Machine-learning estimates for known or invented materials

* Mn₃(PO₄)₂ (I4̄3d, cubic): ML-DFT (r2SCAN) (remark: without LO-TO splitting) highest phonon wavenumber at q = 0 (without LO–TO splitting) 1099 cm⁻¹